Compound & Functional & Remark & Electron barrier from the first layer into the second [eV] \\
\hline
β-Al1.25Ga0.75O3/β-In0.25Ga1.75O3 on β-AlIn0.25Ga0.75O3(010) & an ML model of a dielectric-dependent hybrid + spin-orbit coupling & this method failed a lab check & -1.57 \\
junction between Sr$_{0.5}$Pb$_{0.5}$Zr$_{0.25}$Sn$_{0.75}$O$_3$ and SrSn$_{0.25}$Ti$_{0.75}$O$_3$, (001) orientation, at the in-plane lattice constant of LaScO$_3$ & an ML model of a dielectric-dependent hybrid + spin-orbit coupling & this method failed a lab check & -1.11 \\